ML estimates for known or invented materials (not simulated directly)

[ML-r2SCAN+rVV10] Y3CoTe (P21/m): predicted band gap = 0.0 eV